Estimates from a network trained on simulations for materials that may not exist

At the ML-r²SCAN level, amorphous Ga14Te28Se58 (at.%) (remark: a learned potential made the glass) shows a dielectric constant κ (static) of 19.9.
According to ML-r²SCAN, Y3Ti3Ge2Si (P-62m) has a ΔH_f of -0.74 eV per atom.
According to ML-HSE06, the (112) surface plane of barium zinc oxide (BaZnO2) (Cmcm) (from the bulk band edges) has an E_vac − E_VBM of 4.94 eV.
At the ML-r²SCAN level, TbSc2P3 (0001) (P-3m1) shows a WF of 2.52 eV.
At the ML-r2SCAN+U level, Ba2CaCo2O6 (R-3m) (remark: without LO-TO splitting) shows a top zone-centre optical mode of 746 cm⁻¹.
According to ML-r²SCAN, Ca in Al at 500 K has a segregation free energy at grain boundaries (ΔF_seg) of -1.11 eV.
According to ML-r2SCAN+rVV10, ScCdIn2 (102) (P4/mmm) has a WF of 4.10 eV.
At the ML-r2SCAN with HSE06 band edges level, C at the O position (C_{O}) in tribarium silicate (Ba3SiO5) (I4/mcm) (growth conditions giving the lowest defect formation energy) (remark: further charges may be stable) shows an energy of defect formation with the Fermi level at the gap centre of 3.26 eV.
According to ML-r2SCAN+rVV10, amorphous Si61Ta32Hf7 oxide (remark: a learned potential made the glass) has a tensile modulus of 70 GPa.
According to ML-r²SCAN, CsV12ReCl4O15 (I4_1/a) has a hole eff. mass of 16.6 m₀.
At the ML-r2SCAN with HSE06's shift level, amorphous (GeO2)0.83(SnO2)0.11(ZnO)0.06 (remark: a learned potential made the glass; this method failed a lab check) shows a predicted Tauc-plot optical bandgap of 4.14 eV.
At the ML-RPBE level, the (100) surface of Ag6SnTe4 (Fmm2) shows a DFT (RPBE) adsorption energy for H* of 0.72 eV.
According to ML-r²SCAN, Rb2EuF5 (C2/m) has a shear elastic modulus of 18.2 GPa.
At the ML-r²SCAN level, BaRu2Ir3 (P6/mmm) shows a shear elastic modulus of 75 GPa.
At the ML-r2SCAN with hybrid band edges level, amorphous Hf0.7Si0.3O1.45N0.36 on GaN (remark: a learned potential made the glass; this method failed a lab check) shows a ΔE_c (barrier for electrons) of 1.93 eV.
At the ML-r2SCAN, averaged at 300 K, over all directions level, BaNd2O4 (Pnma) shows an average effective mass of holes of 3.8 m₀.
At the ML-HSE06 level, BaSrTa2O7 (001) (Immm) (from the bulk band edges) shows an E_vac − E_VBM of 5.22 eV.
According to ML-r²SCAN, Gd2TeO3(SeO3)3 (P-1) has a shear elastic modulus of 29.4 GPa.
According to ML-HSE06, Li2FeF5 (C2/c) has a clamped-ion dielectric permittivity ε(∞) of 2.21.
According to ML-r²SCAN, DySc3Pd12 (Imm2) (remark: 4f levels left out) has a predicted energy band gap of 0.00 eV.
According to ML-HSE06+SOC, the In0.25Ga0.75As0.75Sb0.25–Al0.4375Ga0.5625As0.75P0.25 heterointerface (substrate: Zn0.5Cd0.5Se(001)) (remark: this method failed a lab check) has a conduction band offset of Al0.4375Ga0.5625As0.75P0.25 with respect to In0.25Ga0.75As0.75Sb0.25 of 0.48 eV.
At the ML-r²SCAN level, ordered Ga0.5In0.5As0.5P0.5 (11-20) (R3m) (from the bulk band edges) shows an E_vac − E_VBM of 4.95 eV.
At the ML-r2SCAN+rVV10 level, amorphous H53B29Si18 (ρ = 2.072 g/cm³) (remark: a learned potential made the glass) shows a tensile modulus of 124 GPa.
According to ML-r²SCAN, Rh in Ni at 700 K has a segregation free energy at grain boundaries (ΔF_seg) of -0.25 eV.
At the ML-r2SCAN+rVV10 level, GeSn6As2H18Cl4 (P2_1/c) shows a shear elastic modulus of 4.61 GPa.
According to ML-r2SCAN+rVV10, Hg3ZrS2Cl6 (P3m1) has an incompressibility of 22.9 GPa.
According to ML-r2SCAN+rVV10, the Pm-3m Ba3SnO (110)/R-3c AlF3 (0001) interface (remark: this method failed a lab check) has an ideal work of separation of 1.39 J m⁻².
At the ML-r2SCAN with HSE06's shift level, amorphous AlTiHfOx (Al:Ti:Hf = 38:34:28) (remark: a learned potential made the glass; this method failed a lab check) shows a predicted Tauc-plot optical bandgap of 4.29 eV.
At the ML-r2SCAN with HSE06's shift level, amorphous Zr-Si-O-N (cation ratio Zr:Si = 85:15, N/(N+O) = 0.5) (remark: a learned potential made the glass; this method failed a lab check) shows a predicted Tauc-plot optical bandgap of 3.15 eV.
According to ML-r²SCAN, crystalline Nb3WC4 on top of a-ZrO2 (remark: a learned potential made the glass) has an unrelaxed W_sep of 1.68 J m⁻².
At the ML-r²SCAN level, the (106) surface of Ca3SnSe4 (P4/mmm) shows a surface energy γ of 0.43 J m⁻².
According to ML-r2SCAN with HSE06 band edges, the Si (110)–AuCu interface, with interfacial Ba (remark: this method failed a lab check) has a Schottky barrier to the conduction band of 0.58 eV.